Properties predicted by machine learning for known or invented materials (not simulated directly):

## YAg2Zn9 in #166
ML-r2SCAN results
rigidity modulus: 47.4 GPa

## a-(SnO2)0.716(SiO2)0.232(In2O3)0.053
ML-r2SCAN+rVV10 results
remark: a learned potential made the glass
energy of formation: -1.97 eV/atom

## Ba2FeV2O9 in P21/m
ML-r2SCAN+U results
remark: without LO-TO splitting
highest phonon wavenumber at q = 0 (without LO–TO splitting): 934 cm-1

## Ba3Te2O7 in #15
ML-HSE06 results
predicted bandgap: 3.58 eV

## a-(HfO2)0.851(Nb2O5)0.149
ML-r2SCAN results
remark: a learned potential made the glass
static relative permittivity: 20.2

## AuCuS in #63
ML-HSE06 with spin-orbit coupling where it matters, averaged at 300 K, over all directions results
avg. m_h* at the HSE06 level: 0.47 m₀

## HfO2(110) [Fm-3m] covered by CoPt(101) [P4/mmm]
ML-r2SCAN+rVV10 with HSE06 band edges results
remark: this method failed a lab check
Schottky barrier height for electrons: 2.24 eV

## Sr2NiPtO6 in P21/c
ML-r2SCAN+U results
bulk elastic modulus: 139 GPa